Learned estimates of DFT results.

* CsZnPO4 in #33, neutral vacant oxygen site (Va_O), O-rich: ML-DFT (r2SCAN) formation energy 4.51 eV
* Sc6Al4Zn12Pd7 in C2/m, neutral Pd vacancy, Pd-rich: ML-DFT (r2SCAN) formation energy 1.89 eV
* RbAgZnCl4 in #11, neutral vacant zinc site (Va_Zn), Zn-rich: ML-r²SCAN+rVV10 formation energy 4.43 eV
* MgAu3Pd2 in #65, neutral vacant magnesium site (Va_Mg), Mg-rich: ML-DFT (r2SCAN) formation energy 2.72 eV